Sc₂GeTe₂Se₂ (space group Cm) by ML-r²SCAN → estimated band-gap energy 0.75 eV